Surrogate-model predictions

compound, symmetry, system, theory, remark, result
zinc-blende SiGe, F-43m, "nearest-neighbour pair of Mn at an interstitial site and one Li atom in an interstitial position, an ordered alloy", surrogate HSE06, shallow levels aren't counted, transition level above valence band (+2/+1) 0.52 eV
silicon, -, V_Si-Fe_i complex, ML-predicted HSE06, shallow levels aren't counted, -1/-2 level relative to the VBM 1.1 eV
bixbyite In2O3, Ia-3, nearest-neighbor pair of Cl at an O site and As on the O site, ML-estimated HSE06, shallow levels aren't counted, thermodynamic +6/+4 level above the valence band 0.89 eV
β-Ga2O3, -, Al on Ga's site next to N on O's site, estimated HSE06, shallow levels aren't counted, energy of the +1/0 transition above the valence band top 1.67 eV
monoclinic ZrO2, P21/c, vacant Zr site and a vacancy on the Zr sublattice side by side, surrogate HSE06, shallow levels aren't counted, -2/-3 charge-state transition energy above the VBM 2.15 eV
wurtzite AlN, -, Mg at a site normally held by Al next to Ga at a site normally held by N, ML-predicted HSE06, shallow levels aren't counted, transition level above valence band (-1/-2) 4.25 eV
zinc-blende GaP, F-43m, N on P's site next to W on Ga's site, estimated HSE06, shallow levels aren't counted, transition level above valence band (0/-1) 1.79 eV
2H-MoS2, P63/mmc, substitutional Si on the Mo sublattice beside a Ba atom occupying a Mo site, ML-predicted HSE06, shallow levels aren't counted, thermodynamic charge transition level (0/-1) from the valence band 0.43 eV
alpha-Al2O3, R-3c, C_Al-Li_i complex, surrogate HSE06, shallow levels aren't counted, E(+3/+2) − E_VBM 0.16 eV
rutile GeO2, -, Cu_Ge-Si_Ge pair, surrogate HSE06, shallow levels aren't counted, +1/0 charge-state transition energy above the VBM 0.16 eV
monoclinic HfO2, P21/c, O on Hf's site next to interstitial Cu, ML-predicted HSE06, shallow levels aren't counted, energy of the -1/-2 transition above the valence band top 4.01 eV
anatase TiO2, -, C_i defect and Mo occupying one Ti site side by side, surrogate HSE06, shallow levels aren't counted, +4/+3 charge-state transition energy above the VBM 2.81 eV
InGaZnO4, P2/m, "F on O's site next to Mn on In's site, an ordered alloy", ML-HSE06, shallow levels aren't counted, transition level above valence band (+2/+1) 0.43 eV
β-Si3N4, -, complex of Ca in place of one Si atom and Si at a N site, ML-estimated HSE06, shallow levels aren't counted, transition level above valence band (+1/0) 2.64 eV
C, Fd-3m, B on C's site next to interstitial N, estimated HSE06, shallow levels aren't counted, transition level above valence band (0/-1) 3.06 eV
4H-SiC, -, 1NN complex of the Cu_i defect with Ge occupying one C site, ML-HSE06, shallow levels aren't counted, ε(+1/-1) above the valence band maximum 2.69 eV
HfZrO4, Pc, "N-on-O substitution and P occupying one Zr site on neighbouring sites, an ordered alloy", ML-predicted HSE06, shallow levels aren't counted, transition level above valence band (-2/-4) 5.23 eV
alpha-quartz SiO2, P3221, vacant Si site as a nearest neighbour of one C atom in place of a host O atom, estimated HSE06, shallow levels aren't counted, transition level for +2/+1 relative to the VBM 3.52 eV
bulk 2H-WS2, -, Sc at a W site next to a Zn atom occupying a W site, estimated HSE06, shallow levels aren't counted, -2/-3 level relative to the VBM 1.47 eV
wurtzite ZnO, P63mc, P replacing an O atom paired with Zr replacing a Zn atom, ML-estimated HSE06, shallow levels aren't counted, ε(+3/+2) above the valence band maximum 0.16 eV
wurtzite GaN, -, nearest-neighbor pair of Ti replacing a Ga atom and Si replacing a Ga atom, surrogate HSE06, shallow levels aren't counted, transition level above valence band (+2/+1) 2.35 eV
cuprite Cu2O, -, nearest-neighbour pair of a single Cl atom replacing O and La at a site normally held by Cu, ML-estimated HSE06, shallow levels aren't counted, ε(+2/+1) above the valence band maximum 0.04 eV
hexagonal La2O3, -, vacancy of La next to interstitial Cu, ML-predicted HSE06, shallow levels aren't counted, ε(+1/0) − E_V 1.18 eV
zircon-type ZrSiO4, -, Al_Zr-S_O complex, surrogate HSE06, shallow levels aren't counted, thermodynamic +1/-1 level above the valence band 2.2 eV